Estimated by a model fitted to DFT

A defect pair of an aluminum-on-tungsten substitution and a calcium-on-tungsten substitution in 2H-Se₂W (P6₃/mmc) was studied in estimated DFT-HSE06 (remark: shallow levels aren't counted), where its transition level above valence band (-2/-3) equals 0.91 eV.

O on N's site next to a vacancy of O in Si2N2O (Cmc21) was studied in ML-DFT-HSE06 (remark: shallow levels aren't counted), where its transition level above valence band (0/-1) equals 4.44 eV.

Within estimated DFT-HSE06, a defect pair of a boron-on-aluminum substitution and an iron-on-aluminum substitution in rhombohedral AlLaO₃ (R3̄c) (remark: shallow levels aren't counted) is found to have a transition level above valence band (+1/0) of 0.9 eV.

Ba on Al's site next to Sn on Al's site in theta-Al2O3 (C2/m) was studied in surrogate DFT-HSE06 (remark: shallow levels aren't counted), where its transition level above valence band (+2/+1) equals 0.69 eV.

Within estimated DFT-HSE06, a defect pair of a lithium-on-gallium substitution and a strontium-on-gallium substitution in beta-Ga₂O₃ (remark: shallow levels aren't counted) is found to have a transition level above valence band (0/-1) of 1.6 eV.

Within ML-predicted DFT-HSE06, Al on Zr's site next to Sb on Zr's site in monoclinic ZrO2 (P21/c) (remark: shallow levels aren't counted) is found to have a transition level above valence band (0/-2) of 3.69 eV.

Within estimated DFT-HSE06, a defect pair of the lithium interstitial and the oxygen self-interstitial in low quartz (O₂Si) (remark: shallow levels aren't counted) is found to have a transition level above valence band (+1/0) of 2.7 eV.

Within surrogate DFT-HSE06, Lu on Hf's site next to Sr on Hf's site in HfO2 (Pca21) (remark: shallow levels aren't counted) is found to have a transition level above valence band (0/-1) of 0.89 eV.

Within ML-DFT-HSE06, a defect pair of a beryllium-on-indium substitution and an indium vacancy in bixbyite In₂O₃ (Ia3̄) (remark: shallow levels aren't counted) is found to have a transition level above valence band (0/-1) of 1.72 eV.

A defect pair of a magnesium-on-boron substitution and the carbon interstitial in h-BN was studied in surrogate DFT-HSE06 (remark: shallow levels aren't counted), where its transition level above valence band (+2/+1) equals 0.11 eV.

A defect pair of the chromium interstitial and the fluorine interstitial in diamond cubic Si (Fd3̄m) was studied in ML-DFT-HSE06 (remark: shallow levels aren't counted), where its transition level above valence band (+2/0) equals 0.24 eV.

Within ML-estimated DFT-HSE06, a defect pair of a titanium-on-silicon substitution and an yttrium-on-silicon substitution in β-N₄Si₃ (remark: shallow levels aren't counted) is found to have a transition level above valence band (0/-1) of 0.92 eV.